These calculated values have been blurred a little, so none is exact.

This section concerns Na (interstitial) at the boundary between the GaP layer and the underlying Si(001) (1.69×10¹⁴ cm⁻²), whose partitioning energy (bulk GaP minus bulk Si) in approximate DFT-HSE06 is 0.29 eV.
The predicted electron barrier from La₀.₅Bi₀.₅ScO₃ into SrHfO₃ for the LaₓBi₁₋ₓScO₃ (x = 0.5)/SrHfO₃ heterojunction on a (001) KTa₀.₂₅Sb₀.₇₅O₃ substrate (remark: this method failed a lab check: barrier for electrons), using approximate dielectric-dependent hybrid+SOC, is 1.1 eV.
Note that the approximate DFT-r2SCAN ΔE_seg (Si₀.₅Ge₀.₅ bulk → interface) for Br (interstitial) at the boundary between the Si₀.₅Ge₀.₅ layer and the underlying Si(110) (0.6×10¹⁴ cm⁻²) (remark: another sort of site lies lower; the alloy is an ordered stand-in) is 0.09 eV.
Estimated ΔE_seg per defect for a Σ11(113) boundary in Cu with one C interstitial (site 1) per 3-fold supercell (approximate HSE06 (VASP, on a learned potential's structure, coarse mesh)): -0.6 eV.
